Surrogate-model predictions

{"compound": "TeZn", "system": "Ta_{i} migration, 1+ charge state", "method": "surrogate r²SCAN", "migration barrier [eV]": 1.26}
{"compound": "AlN", "space_group": "P63mc", "system": "Ge migration by the interstitial mechanism, wurtzite, charge +2", "method": "ML-estimated r²SCAN", "migration barrier [eV]": 1.19}
{"compound": "MgO", "system": "diffusion of Mg-site Sn via Mg vacancies, 2- charge state", "method": "estimated r²SCAN", "migration barrier [eV]": 2.36}
{"compound": "AlAs", "system": "Sr_{i} migration, 2+ charge state", "method": "surrogate r²SCAN", "migration barrier [eV]": 1.66}
{"compound": "GaN", "system": "diffusion of Ga-site Nb via Ga vacancies, 1- charge state", "method": "ML-HSE", "migration barrier [eV]": 2.72}
{"compound": "garnet Al5O12Y3", "space_group": "Ia-3d", "system": "Re_{i} migration, 3+ charge state", "method": "ML-HSE", "migration barrier [eV]": 1.45}
{"compound": "GaP", "system": "diffusion of P-site C via P vacancies, neutral charge state", "method": "surrogate r²SCAN", "migration barrier [eV]": 2.66}
{"compound": "Cu2O", "space_group": "Pn-3m", "system": "Co migration by the interstitial mechanism, cuprite, charge +3", "method": "surrogate HSE", "migration barrier [eV]": 0.82}
{"compound": "rhombohedral FOY", "space_group": "R-3m", "system": "diffusion of Y-site Be via Y vacancies, 4- charge state", "method": "ML-estimated HSE", "migration barrier [eV]": 2.32}
{"compound": "GaAs", "space_group": "F-43m", "system": "Mn migration by the vacancy mechanism, zinc-blende, on Ga's site, paired with a vacancy of Ga, charge +1", "method": "ML-estimated r²SCAN", "migration barrier [eV]": 2.14}
{"compound": "4H-CSi", "space_group": "P63mc", "system": "Cr_{i} migration, 2+ charge state", "method": "estimated r²SCAN", "migration barrier [eV]": 3.17}
{"compound": "β-Ga2O3", "space_group": "C2/m", "system": "Ta_{i} migration, 2+ charge state", "method": "ML-estimated HSE", "migration barrier [eV]": 1.43}